Values estimated by a neural network for possibly hypothetical materials (not calculations):

Compound  Space group  Method  Result
Ni4CdTlGe2  I-42m  ML-PBEsol  E_f -0.1 eV atom⁻¹
Sr3Sb4O12F2  R-3m  ML-r²SCAN  electron effective mass m* 0.4 m₀